Q: What does ML-r2SCAN give for As4BeMgSi2 (space group P21, No. 4)?
A: The electron polaron effective mass is 0.386 mₑ.

Q: What does ML-r2SCAN give for InKO6Si2 (space group C2/c, No. 15)?
A: The electron polaron effective mass is 0.67 mₑ.